Estimated by a model fitted to DFT

formula	space group	case	functional	result
diamond (carbon)	-	B at a substitutional site neighboring F in an interstitial position	surrogate HSE06	binding energy (positive if they attract) (between neutral defects) 0.28 eV
bixbyite indium oxide	-	Ca dopant on an In site neighboring a P dopant on an In site	ML-HSE06	binding energy (positive if they attract) (Ca_In(0) + P_In(+2) → Ca_In–P_In(+2)) 0.91 eV
monoclinic hafnium oxide	P2_1/c	Li dopant on a Hf site neighboring F in an interstitial position	surrogate HSE06	binding energy (positive if they attract) (Fermi level at the conduction band's bottom) -0.07 eV
CuAu-I ordered InGaAs2	P-4m2	Hf on In's site next to Zn on Ga's site, an ordered alloy	ML-estimated HSE06	binding energy (positive if they attract) (Hf_In(+1) + Zn_Ga(-1) → Hf_In–Zn_Ga(0)) 0.28 eV
diamond cubic silicon	-	Pd at a substitutional site neighboring vanadium in an interstitial position	estimated HSE06	binding energy (positive if they attract) (Pd_Si(-1) + vanadium_i(+1) → Pd_Si–vanadium_i(0)) 1.47 eV
alpha-alumina	R-3c	Ga dopant on an Al site neighboring a Se dopant on an O site	estimated HSE06	binding energy (positive if they attract) (Ga_Al(0) + Se_O(+3) → Ga_Al–Se_O(+3)) 0.33 eV
Cu2O	Pn-3m	Li on Cu's site next to interstitial H	ML-estimated HSE06	binding energy (positive if they attract) (Fermi level at the valence band's top) 0.38 eV
hexagonal gallium nitride	-	Fe dopant on a Ga site neighboring C in an interstitial position	ML-predicted HSE06	binding energy (positive if they attract) (Fermi level at mid-gap) 0.82 eV
ZB indium phosphide	-	Ga dopant on an In site neighboring a Na dopant on an In site	ML-estimated HSE06	binding energy (positive if they attract) (Fermi level at the valence band's top) 0.17 eV
ceria (CeO2)	-	P dopant on a Ce site neighboring a Sn dopant on a Ce site	surrogate HSE06	binding energy (positive if they attract) (P_Ce(-1) + Sn_Ce(-1) → P_Ce–Sn_Ce(-2)) 0.29 eV
zinc-blende ZnSe	F-43m	Ta on Zn's site next to interstitial Be	ML-estimated HSE06	binding energy (positive if they attract) (Fermi level at the valence band's top) -0.64 eV
4H-SiC	P63mc	Si on C's site next to interstitial Co	ML-HSE06	binding energy (positive if they attract) (Fermi level at the valence band's top) 0.71 eV
β-Ga2O3	C2/m	Cl on O's site next to Te on O's site	ML-predicted HSE06	binding energy (positive if they attract) (Cl_O(+1) + Te_O(+2) → Cl_O–Te_O(+3)) -0.29 eV
InGaZnO4	P2/m	K on In's site next to P on Zn's site, an ordered alloy	ML-estimated HSE06	binding energy (positive if they attract) (Fermi level at the valence band's top) 0.18 eV
α-quartz germanium dioxide	-	Mo dopant on a Ge site neighboring a S dopant on an O site	ML-predicted HSE06	binding energy (positive if they attract) (Mo_Ge(+2) + S_O(0) → Mo_Ge–S_O(+2)) 0.37 eV
2H-WS2	P63/mmc	Mg on W's site next to interstitial Co	ML-HSE06	binding energy (positive if they attract) (Mg_W(-3) + Co_i(+1) → Mg_W–Co_i(-2)) 1.75 eV